Formula	Symmetry	Case	Method	Remark	Result
AgPt in contact with a-SiO2	-	-	ML-r²SCAN	a learned potential made the glass; this method failed a lab check	gate electrode EWF 4.09 eV
La4Cu2Ni2Pt3	P-1	-	ML-r²SCAN	-	bare plasma frequency ωpl 2.64 eV
Ti-In-Bi compound Ti3InBi	I4/mmm, no. 139	-	ML-r²SCAN+rVV10	-	estimated E_gap 0.00 eV
BaTe3 (barium tritelluride)	P-421m, no. 113	Nd at the Te position (NdTe)	ML-HSE06	further charges may be stable; 4f levels left out	ε(0/-1) − Ev 0.87 eV
ordered Cs2Mg1.5Cd1.5Te4	I222, no. 23	Al at the Mg position (AlMg)	an ML model of the study of a defect (r²SCAN+rVV10, against HSE06's band edges, with one trapped carrier's self-interaction removed)	further charges may be stable	defect formation energy E_f (EF at midgap, most favorable chemical potentials) 0.09 eV
Li7H9O2F	R-3, no. 148	-	ML-HSE06	-	estimated E_gap 5.58 eV
BL CoI2	-	-	ML-r²SCAN+rVV10	this method failed a lab check	interfacial work of separation 0.217 J m-2
I-4 Ni3P(110) on I41/amd YVO4(100)	-	-	ML-r²SCAN+rVV10 with HSE06 band edges	this method failed a lab check	ΦBn 0.53 eV
TmAl2N4 (thulium aluminum nitride)	Cmcm, no. 63	-	ML-r²SCAN, quasi-harmonic to first order	-	direction-averaged linear expansion coefficient αL(300 K) computed with the r2SCAN functional 7.3 ×10⁻⁶ K⁻¹
Fm-3m CaF2(111) on I4/mmm Dy2O2Te(102)	-	-	ML-r²SCAN+rVV10 with HSE06 band edges	4f levels left out	band offset VBM(CaF2) − VBM(Dy2O2Te) -6.13 eV
LaMnTaO6 (lanthanum manganese tantalum oxide)	P312, no. 149	-	ML-r²SCAN	-	ε∞ 5.05
Ba2La2O5	Pbam	(010) surface, from the bulk band edges	ML-r²SCAN	-	ionization energy 3.51 eV
NaSbO3/SrSnxTi1−xO3 (x = 0.5) interface (substrate: SrTiO3(001))	-	-	an ML model of a dielectric-dependent hybrid + SOC	this method failed a lab check	band offset VBM(NaSbO3) − VBM(SrSn0.5Ti0.5O3) -0.54 eV
Cs2Li3NbSn2Sb2Te10	P-1, no. 2	-	ML-r²SCAN+rVV10	-	effective mass of a hole (m*h) 1.40 m_0
Al2Fe6BC8	P2, no. 3	-	ML-GGA-PBEsol	-	bulk resistivity at room temperature 81 μΩ·cm
Dy2SiS	Cmcm, no. 63	(010) face	an ML model of the study of adsorption in HSE06 (starting from r²SCAN's structures)	-	E_ads(H) from HSE06 0.04 eV